Machine-learning estimates for known or invented materials:

crystal; functional; remark; unrelaxed W_sep [J/m²]
AuTl on top of amorphous ZrO2; ML-r2SCAN; a learned potential made the glass; 0.29
crystalline OsAlN2 on amorphous SiO2; ML-r2SCAN; a learned potential made the glass; 1.28
ReTi on amorphous ZrO2; ML-r2SCAN; a learned potential made the glass; 4.02
largely disordered Hf3Be on top of amorphous HfO2; ML-r2SCAN; a learned potential made the glass; 4.13
Sc3Ti on top of amorphous HfO2; ML-r2SCAN; a learned potential made the glass; 4.35
AuLa on top of amorphous Al2O3; ML-r2SCAN; a learned potential made the glass; 2.47
Be3Co on top of amorphous HfSiO4; ML-r2SCAN; a learned potential made the glass; 2.28
Cr3Pt on amorphous ZrO2; ML-r2SCAN; a learned potential made the glass; 2.87
La3V on top of amorphous SiO2; ML-r2SCAN; a learned potential made the glass; 2.88
Nb3Al on top of amorphous HfO2; ML-r2SCAN; a learned potential made the glass; 2.47
Ta3V on amorphous HfO2; ML-r2SCAN; a learned potential made the glass; 3.46
Ga3Cu on amorphous SiO2; ML-r2SCAN; a learned potential made the glass; 0.11
Ga on amorphous HfO2 with 4.5 O/nm² between them; ML-r2SCAN; a learned potential made the glass; 2.61
PdTa on amorphous SiO2; ML-r2SCAN; a learned potential made the glass; 0.94
largely disordered CdZr on top of amorphous HfO2, interfacial oxygen 4.5 nm⁻²; ML-r2SCAN; a learned potential made the glass; 3.67
crystalline IrLu on top of amorphous HfO2; ML-r2SCAN; a learned potential made the glass; 4.10
PdV on amorphous HfSiO4; ML-r2SCAN; a learned potential made the glass; 1.06
largely disordered CaCr on top of amorphous ZrO2; ML-r2SCAN; a learned potential made the glass; 3.87
largely disordered Tl3Ti on amorphous SiO2; ML-r2SCAN; a learned potential made the glass; 0.43
Hf3Sc on top of amorphous ZrO2, interfacial oxygen 2 nm⁻²; ML-r2SCAN; a learned potential made the glass; 4.56
Sc3Cd on amorphous ZrO2; ML-r2SCAN; a learned potential made the glass; 4.44
OsSr on top of amorphous Al2O3, interfacial oxygen 4.5 nm⁻²; ML-r2SCAN; a learned potential made the glass; 2.13
largely disordered NiZr on top of amorphous HfSiO4; ML-r2SCAN; a learned potential made the glass; 2.91
crystalline NiW on amorphous Al2O3; ML-r2SCAN; a learned potential made the glass; 2.51
crystalline NiN on top of amorphous ZrO2, interfacial oxygen 4.5 nm⁻²; ML-r2SCAN; a learned potential made the glass; 2.98
largely disordered Cd3Ca on amorphous Al2O3 with 7 O/nm² between them; ML-r2SCAN; a learned potential made the glass; 2.92
V3Ti on top of amorphous Al2O3; ML-r2SCAN; a learned potential made the glass; 3.55
crystalline AgTi on top of amorphous Al2O3, interfacial oxygen 2 nm⁻²; ML-r2SCAN; a learned potential made the glass; 2.54
largely disordered Pd3Rh on top of amorphous HfO2; ML-r2SCAN; a learned potential made the glass; 1.42
CuLa on amorphous Al2O3; ML-r2SCAN; a learned potential made the glass; 2.87
crystalline ZrC on top of amorphous Al2O3; ML-r2SCAN; a learned potential made the glass; 1.63
In3Ti on top of amorphous HfSiO4; ML-r2SCAN; a learned potential made the glass; 0.45